Calculated results with some random noise added

Within approximate r2SCAN, Ni migration by the vacancy mechanism in CaF2 [Fm-3m] (fluorite-type, on Ca's site, paired with a vacancy of Ca, charge -2, unpaired electrons: 2) is found to have a migration barrier (in all three dimensions) of 1.15 eV. Within approximate HSE06, interstitial N next to Si on the Al sublattice in wurtzite AlN [P63mc] is found to have a binding energy of the complex formed via Si_Al(+1) + N_i(0) → Si_Al–N_i(+1) of 0.36 eV. Within approximate HSE06, O at an interstitial site and the Si-on-Hf substitution on neighbouring sites in Hf0.5Zr0.5O2 in hafnia's polar orthorhombic form, with Hf and Zr in alternate (001) planes is found to have a binding energy for E_F pinned at mid-gap of 1.07 eV. Within approximate HSE06, gallium on the arsenic site paired with a zinc atom occupying a gallium site in zinc-blende GaAs [F-43m] is found to have a pair binding energy (Ga_As(0) + Zn_Ga(-1) → Ga_As–Zn_Ga(-1)) of 0.71 eV. A complex of magnesium substituting for aluminum and the oxygen vacancy in rhombohedral LaAlO3 was studied in approximate HSE06, where its transition level above valence band (0/-1) equals 3.78 eV. Within approximate r2SCAN, the Ru interstitial carrying total charge +4 in SrTiO3 [I4/mcm] (tetragonal, unpaired electrons: 2) (remark: The search reached its limit of time before it had tried every likely hop, so a lower path is likelier than usual; The test that the top is a first-order saddle didn't settle) is found to have a rate-limiting migration barrier (in all three dimensions) of 0.7 eV. Within approximate HSE06, Si at a site normally held by Y immediately neighbouring the Ca-on-Y substitution in bixbyite Y2O3 is found to have a E_B (neutral) of 5.06 eV. Within approximate HSE06, a missing Si atom in zircon (ZrSiO4) (remark: v_Si(0) can rearrange into a lower defect; the host may rearrange around v_Si(0); the host may rearrange around v_Si(-1); v_Si can rearrange into a lower defect) is found to have a 0/-1 thermodynamic level below the CBM of 4.69 eV. A single Y atom replacing Hf immediately neighbouring La occupying one Hf site in hafnon, HfSiO4 was studied in approximate HSE06, where its binding energy associated with La_Hf(+1) + Y_Hf(-1) → La_Hf–Y_Hf(0) equals 0.06 eV. Within approximate HSE06, the Mg_Zn-V_Zn complex in wurtzite ZnO [P63mc] is found to have a E(+1/0) − E_VBM of 0.21 eV. The 1NN complex of the Al_B substitutional defect with N occupying one B site in hexagonal BN was studied in approximate HSE06, where its E(+1/0) − E_VBM equals 1.9 eV. The 0 state of the interstitial Pd atom in C (diamond-cubic) was studied in approximate r2SCAN, where its activation energy for migration (in all three dimensions) equals 3.65 eV. Interstitial N in monoclinic HfO2 was studied in approximate HSE06 (remark: N_i can rearrange into a lower defect), where its location of ε(0/-1) above the valence band edge equals 2.64 eV. An interstitial O atom in the first coordination shell of Al at a site normally held by Si in 4H-SiC was studied in approximate HSE06, where its association energy for Al_Si(0) + O_i(+1) → Al_Si–O_i(+1) equals 1.4 eV. F on O's site next to a vacancy of O in rock-salt MgO was studied in approximate HSE06, where its complex binding energy for total charge +2 equals -0.25 eV. Within approximate HSE06, S replacing a N atom paired with an extra, interstitial N atom in wurtzite GaN [P63mc] is found to have a thermodynamic charge transition level (+1/0) from the valence band of 1.18 eV.